Machine-learning estimates, not calculations

At the ML-HSE06 level, Mn substituting for Hf paired with O substituting for Hf at nearest-neighbour distance in monoclinic HfO2 shows an energy gain upon Mn_Hf(-2) + O_Hf(0) → Mn_Hf–O_Hf(-2) of 0.67 eV.
At the ML-HSE06 level, a nearest-neighbor pair of a Cu_i interstitial and an aluminum atom occupying a silicon site in 4H-SiC in P63mc shows a binding energy (Fermi level at mid-gap) of 0.85 eV.